# Neural-network predictions for known or invented materials

Compound & Symmetry & Case & Method & Frequency below which heat is carried (50%) [cm-1] \\
\hline
Mn4As2O9 & Pbam & at 300 K & ML-r2SCAN & 49.1 \\
O$_{11}$Ti$_{4}$Y$_{2}$ & C2/c & for T = 300 K & ML-r2SCAN & 62.6 \\
CaMgCo4O8 & Fd-3m & at 300 K & ML-r2SCAN & 90 \\
ZrMo6O20 & C2/m & at 300 K & ML-r2SCAN+U & 56.0 \\